Zn15H17N3O in P-1
functional: ML-r2SCAN+rVV10
hole effective mass mh*: 1.76 m_e

Sr5Ta6O20 in Cm
functional: ML-r2SCAN+rVV10
hole effective mass mh*: 3.3 m_e

Cs2La2S6Zr in P1
functional: ML-r2SCAN+rVV10
hole effective mass mh*: 1.75 m_e

Cu7MgO20Sc8 in Pna21
functional: ML-DFT-r2SCAN
hole effective mass mh*: 12.5 m_e

Al4Mo2O9 in C2/m
functional: ML-DFT-r2SCAN
hole effective mass mh*: 8.9 m_e

C20H20Cl2N2O4 in P-1
functional: ML-r2SCAN+rVV10
hole effective mass mh*: 8.3 m_e

CoCrMn13O27P2 in C2/m
functional: ML-r2SCAN+U
hole effective mass mh*: 6.5 m_e

RbBiSeS in R3m
functional: ML-r2SCAN+rVV10
hole effective mass mh*: 1.52 m_e

BaNaP3Sr2Zn in Cmc21
functional: ML-DFT-r2SCAN
hole effective mass mh*: 0.69 m_e

Ca3Ge2Mg2O12W in I41/acd
functional: ML-DFT-r2SCAN
hole effective mass mh*: 6.7 m_e

Br4LiSb in P2/m
functional: ML-r2SCAN+rVV10
hole effective mass mh*: 1.06 m_e

Cu2NiO3 in C2
functional: ML-r2SCAN+U
hole effective mass mh*: 2.14 m_e

Bi4Li4Sb2Sr17Te6 in Cmcm
functional: ML-r2SCAN+rVV10
hole effective mass mh*: 1.28 m_e

Al7CrO48W12 in P1
functional: ML-DFT-r2SCAN
hole effective mass mh*: 24.4 m_e

Cd2CV2O6Cl2·5H2O in P-1
functional: ML-r2SCAN+rVV10
hole effective mass mh*: 11.3 m_e

LaLiTe2 in R-3m
functional: ML-DFT-r2SCAN
hole effective mass mh*: 0.80 m_e

BiI2LaO2 in P4mm
functional: ML-r2SCAN+U
hole effective mass mh*: 1.05 m_e

CaThV2O8 in C2/c
functional: ML-r2SCAN+U
hole effective mass mh*: 4.2 m_e

C42H30N2O2 in P-1
functional: ML-r2SCAN+rVV10
hole effective mass mh*: 8.4 m_e

BaI2Pb2S2 in C2/m
functional: ML-r2SCAN+rVV10
hole effective mass mh*: 1.28 m_e

C16H18O2 in C2/c
functional: ML-r2SCAN+rVV10
hole effective mass mh*: 6.7 m_e

Mg6MnSe8 in Fm-3m
functional: ML-HSE06 with spin-orbit coupling where it matters, averaged at 300 K, over all directions
avg. mh* at the HSE06 level: 0.82 m_e

Cu6Mg4O15Sr5 in R-3c
functional: ML-DFT-r2SCAN
hole effective mass mh*: 4.6 m_e

BrCl3Cs2Pt in Amm2
functional: ML-r2SCAN+rVV10
hole effective mass mh*: 9.4 m_e

CaMg5Sb4 in P-3m1
functional: ML-r2SCAN+rVV10
hole effective mass mh*: 0.33 m_e

BaHf15O31 in P1
functional: ML-DFT-r2SCAN
hole effective mass mh*: 5.3 m_e

LaLiHfS4 in Imma
functional: ML-DFT-r2SCAN
hole effective mass mh*: 1.11 m_e

La2O2Po in I4/mmm
functional: ML-DFT-r2SCAN
hole effective mass mh*: 0.47 m_e

Ag2Fr2Te4Zr in C222
functional: ML-r2SCAN+rVV10
hole effective mass mh*: 0.73 m_e

BaYBS4 in P21/m
functional: ML-r2SCAN+rVV10
hole effective mass mh*: 0.83 m_e

CCaO4Pa2 in R-3m
functional: ML-DFT-r2SCAN
hole effective mass mh*: 1.85 m_e

Ho3O4Cl in Cmcm
functional: ML-r2SCAN, averaged at 300 K, over all directions
direction-averaged hole mass: 2.32 m_e